Surrogate-model predictions

When Cmcm CaTi2O4(021) on Fm-3m Ir(111) is calculated with surrogate r²SCAN+rVV10, the work of interfacial separation is 3.9 J m-2.
When P-3m1 SnS2(0001) on I4/mmm Rb2HgO2(101) is calculated with surrogate r²SCAN+rVV10, the work of interfacial separation is 0.2 J m-2.